| Compound | Functional | Remark | W_sep [J/m2] |
|---|---|---|---|
| MoO2(010) (P2_1/c)/NbRh3(100) (Pm-3m) interface | ML-r²SCAN+rVV10 | this method failed a lab check | 3.19 |
| Ta2AlC(0001) (P6_3/mmc)/Ni3B(001) (Pnma) interface | ML-r²SCAN+rVV10 | this method failed a lab check | 5.74 |